Compound	Space group	Method	Optical permittivity ε_opt
orthorhombic SnS	#62	ML-r²SCAN and r²SCAN+rVV10	12.6
rhombohedral MgFeVMo3O14	#146	ML-HSE06, on the structure from r²SCAN+U	3.60